Surrogate-model predictions

* Fdd2 PdF4(100) on Fdd2 PtF4(010): estimated r2SCAN+rVV10 work of separation 1.86 J m⁻²
* Sn(100) on YSi(111) (CrB structure): estimated r2SCAN+rVV10 (remark: this method has passed no lab check, and failed one on pairs that react) work of separation 1.46 J m⁻²
* Cu₃Au(111) coating on MoO₂(010): estimated r2SCAN+rVV10 (remark: this method has passed no lab check, and failed one on pairs that react) work of separation 1.09 J m⁻²
* Cu(111)/InGaSb₂(001) [zincblende (100)]: estimated r2SCAN+rVV10 (remark: this method failed a lab check: work of separation) work of separation 1.55 J m⁻²
* TiSb₂(110)/Au(100): estimated r2SCAN+rVV10 work of separation 2.25 J m⁻²
* CuSe₂(101)/Rh(100): estimated r2SCAN+rVV10 work of separation 2.71 J m⁻²
* MgAl₂Se₄(0001)/hexagonal Si₃N₄(0001): estimated r2SCAN+rVV10 work of separation 0.44 J m⁻²
* WSi₂(110)/TbMg(110): estimated r2SCAN+rVV10 work of separation 2.95 J m⁻²
* cubic TaN(100)/TaP(001): estimated r2SCAN+rVV10 work of separation 3.4 J m⁻²
* ZrH₂(112)/Pt(100): estimated r2SCAN+rVV10 work of separation 4.15 J m⁻²
* NbO(100)/Ti₄O₅(001): estimated r2SCAN+rVV10 work of separation 2.36 J m⁻²
* LaTe(100)/Ag₂MoO₄(110): estimated r2SCAN+rVV10 (remark: this method failed a lab check: work of separation) work of separation 1.98 J m⁻²
* PdP₂O₆(210)/BiI₃(01-12): estimated r2SCAN+rVV10 work of separation 1.03 J m⁻²
* Nd(0001)/ZrTe₂(0001): estimated r2SCAN+rVV10 work of separation 1.47 J m⁻²
* Im-3m V(110) on Cmcm YGe(001): estimated r2SCAN+rVV10 work of separation 2.81 J m⁻²
* Pb(100)/SrCaSn(100): estimated r2SCAN+rVV10 (remark: this method failed a lab check: work of separation) work of separation 0.93 J m⁻²
* Ti₂AlN(0001)/ZrTe₃(001): estimated r2SCAN+rVV10 work of separation 2.38 J m⁻²
* CdZnTe₂(001) [zincblende (100)]/CsGeI₃(11-20): estimated r2SCAN+rVV10 work of separation 0.19 J m⁻²
* Ti₂GaC(0001)/NaErS₂(0001): estimated r2SCAN+rVV10 (remark: this method failed a lab check: work of separation) work of separation 1.48 J m⁻²
* Pt(100)/Co₃O₄(100): estimated r2SCAN+rVV10 (remark: this method failed a lab check: work of separation) work of separation 2.53 J m⁻²
* LaB₆(111)/hexagonal Co(10-11): estimated r2SCAN+rVV10 work of separation 2.93 J m⁻²
* PdAs₂(100)/WN(0001): estimated r2SCAN+rVV10 work of separation 3.29 J m⁻²
* Pm-3m HfIr3(110) on I-42d MgGeAs2(100): estimated r2SCAN+rVV10 (remark: this method failed a lab check: work of separation) work of separation 3.37 J m⁻²
* NiAs(10-10)/Ti₅Te₄(100): estimated r2SCAN+rVV10 work of separation 1.16 J m⁻²